* tetragonal HfTi3N4 (#139): ML-r²SCAN, quasi-harmonic to first order direction-averaged linear expansion coefficient α_L(300 K) computed with the r2SCAN functional 7.7 10⁻⁶/K
* hexagonal CrBa2 (#191): ML-r²SCAN mean linear CTE at 300 K 20.2 10⁻⁶/K
* orthorhombic TiSi (titanium monosilicide) (#62): ML-r²SCAN, quasi-harmonic to first order direction-averaged linear expansion coefficient α_L(300 K) computed with the r2SCAN functional 8.1 10⁻⁶/K
* Mn3NiSe4 (C2/m): ML-r²SCAN, quasi-harmonic to first order direction-averaged linear expansion coefficient α_L(300 K) computed with the r2SCAN functional 17.0 10⁻⁶/K
* hexagonal Li6ZnO4 (#186): ML-r²SCAN, quasi-harmonic to first order direction-averaged linear expansion coefficient α_L(300 K) computed with the r2SCAN functional 17.5 10⁻⁶/K
* tetragonal Al2Si7Ni14Ge (#123): ML-r²SCAN mean linear CTE at 300 K 12.6 10⁻⁶/K
* rhombohedral Sr24Zr3V2Pd2Rh13 (#160): ML-r²SCAN mean linear CTE at 300 K 13.5 10⁻⁶/K
* tetragonal TiZnAs (#129): ML-r²SCAN, quasi-harmonic to first order direction-averaged linear expansion coefficient α_L(300 K) computed with the r2SCAN functional 13.7 10⁻⁶/K
* rhombohedral KBe2CrF8 (#148): ML-r²SCAN, quasi-harmonic to first order direction-averaged linear expansion coefficient α_L(300 K) computed with the r2SCAN functional 23.5 10⁻⁶/K
* orthorhombic Y4Ir3Si (#25): ML-r²SCAN, quasi-harmonic to first order direction-averaged linear expansion coefficient α_L(300 K) computed with the r2SCAN functional 9.9 10⁻⁶/K
* triclinic C15H12BrNO2S (#2): ML-r²SCAN, quasi-harmonic to first order direction-averaged linear expansion coefficient α_L(300 K) computed with the r2SCAN functional 22.0 10⁻⁶/K
* tetragonal MnTi2PtN (#140): ML-r²SCAN, quasi-harmonic to first order direction-averaged linear expansion coefficient α_L(300 K) computed with the r2SCAN functional 7.9 10⁻⁶/K
* tetragonal FeLa (#123): ML-r²SCAN mean linear CTE at 300 K 13.9 10⁻⁶/K
* La2Al2Cr5HgC5 (P1): ML-r²SCAN, quasi-harmonic to first order direction-averaged linear expansion coefficient α_L(300 K) computed with the r2SCAN functional 8.1 10⁻⁶/K
* SnV2O6 (P21/c): ML-r²SCAN, quasi-harmonic to first order direction-averaged linear expansion coefficient α_L(300 K) computed with the r2SCAN functional 7.0 10⁻⁶/K
* orthorhombic ScNbO4 (scandium niobate) (#65): ML-r²SCAN, quasi-harmonic to first order direction-averaged linear expansion coefficient α_L(300 K) computed with the r2SCAN functional 5.7 10⁻⁶/K
* hexagonal MgPtTeO6 (#182): ML-r²SCAN, quasi-harmonic to first order direction-averaged linear expansion coefficient α_L(300 K) computed with the r2SCAN functional 6.8 10⁻⁶/K
* cubic Co2RuSi (#225): ML-r²SCAN mean linear CTE at 300 K 8.7 10⁻⁶/K
* orthorhombic BaAgAu10 (#47): ML-r²SCAN, quasi-harmonic to first order direction-averaged linear expansion coefficient α_L(300 K) computed with the r2SCAN functional 17.0 10⁻⁶/K
* triclinic NaCu3F8 (#2): ML-r²SCAN, quasi-harmonic to first order direction-averaged linear expansion coefficient α_L(300 K) computed with the r2SCAN functional 22.4 10⁻⁶/K
* orthorhombic ZrGaBi3O8 (#62): ML-r²SCAN, quasi-harmonic to first order direction-averaged linear expansion coefficient α_L(300 K) computed with the r2SCAN functional 7.1 10⁻⁶/K
* K3Na3ZrTi2O9 (C2/m): ML-r²SCAN, quasi-harmonic to first order direction-averaged linear expansion coefficient α_L(300 K) computed with the r2SCAN functional 16.6 10⁻⁶/K
* Cr5Mn3O13 (P63/m): ML-r²SCAN mean linear CTE at 300 K 5.3 10⁻⁶/K
* monoclinic Ca3Ti2Pb3O10 (#4): ML-r²SCAN, quasi-harmonic to first order direction-averaged linear expansion coefficient α_L(300 K) computed with the r2SCAN functional 8.3 10⁻⁶/K